Estimates, from a fitted model

# ML-estimated volume per atom [Å³]; ML-estimated enthalpy of formation [eV atom⁻¹]
Bi2OsGd6 28.4 -0.62
LaLiSe2 25.0 -2.0
Cu2LaAs2 (P4/nmm) 18.66 -0.74
Mo3Zn3Li2O10 10.67 -2.0
ZnErCsO3 16.73 -2.7
Pb2S2Se3 26.0 -0.30
V5Li3O14 11.98 -2.4
FeMnO4 10.04 -1.7
SrAl3.6In2.4Ir 21.0 -0.46
TiInFe2 (Fm-3m) 14.39 -0.19
RbC4O4Cl2N 16.70 -0.9
Be4O6ClF 11.22 -2.2
P2H2PbC2Se2Cl2 20.6 -0.19
HgH3ClN (I213) 14.11 -0.40
Sb4Ba7Se13 32.4 -1.4
K3V5H8W4O24 12.28 -2.0
CuNaRbSi4O10 13.93 -2.7
YLi5AsCO7 10.89 -2.4
NaCuP3O9 12.29 -2.2
CaBaGeO4 15.17 -2.9
CuH4B4N2I2 15.57 -0.41
CaHf2N4Ni 11.99 -1.4
Ga3Tb5 25.9 -0.62
Na3H2RuO6 12.16 -1.3